Learned estimates of DFT results.

| compound | symmetry | method | plasma frequency [eV] |
|---|---|---|---|
| Mn3Ni5 | #10 | ML-r²SCAN | 3.93 |